| formula | space group | functional | remark | result |
|---|---|---|---|---|
| C17H12BrSrO | P-1 | ML-r2SCAN+rVV10 | - | hole effective mass 6.5 m_0 |
| Sc2O3-WO3 glass (molar ratio 52.7:47.3) | - | ML-r2SCAN+rVV10 | a learned potential made the glass | ΔE_form -3.19 eV per atom |
| Al0.75Ga0.25N/In0.375Al0.625N on Al0.75Ga0.25N(0001) | - | ML-HSE06+SOC | this method failed a lab check | valence-band offset (first layer minus the second layer) -0.71 eV |
| Ta6GeBi | P4/mmm | ML-DFT-r2SCAN | - | modulus of rigidity 56 GPa |